Machine-learning estimates for materials that may not exist.

When IrO₆Ra₃ (space group C2/m, #12) is calculated with ML-r2SCAN+SOC, the conduction-band spin-splitting constant α is 0.0000 eV Å.
We ran ML-r2SCAN+SOC on B18H24Br4I2S8 (space group C2/m) and found that its conduction-band spin-splitting constant α is 0.0000 eV Å.
We ran ML-r2SCAN+SOC on AgRhS2 (space group R-3m) and found that its conduction-band spin-splitting constant α is 0.0000 eV Å.
We ran ML-r2SCAN+SOC on Ba₃Sb₂ (space group Pnma, #62) and found that its conduction-band spin-splitting constant α is 0.0000 eV Å.